Calculated results with some random noise added

{"compound": "monoclinic HfO2", "system": "La_Hf substitutional defect adjacent to the Cu_i defect", "method": "approximate HSE06", "remark": "the host may rearrange around La_Hf(+2)", "binding energy for E_F pinned at the host's own trapped hole's level [eV]": 0.13}